Estimates, from a fitted model

For each compound: ML-estimated lattice constant a [nm]; ML-estimated melting point [K]; ML-estimated total thermal conductivity [W/(m K)]; ML-estimated heat of formation [eV per atom]
KCaF3 [Pm-3m], 0.4432, 1400, 4.36, -3.7
EuPIr2.35Ni0.65 [P4/nmm], 0.6111, 1800, 7.5, -0.74
Al0.7005P0.2335Fe0.156Cu0.91 [Pm-3m], 0.695, 1100, 19.2, -0.26
Mg(ZnN)2 [P-3m1], 0.3368, 1600, 6.1, -0.43
TbFe2Si2 [I4/mmm], 0.3903, 1800, 13.8, -0.61
TbCu2.98Ga9.02 [I4/mmm], 0.781, 940, 32.4, -0.27
PAuRu4C2 [I4/mcm], 0.4840, 1800, 13.5, -0.06
KSO [I4/mmm], 0.5504, 720, 1.30, -1.5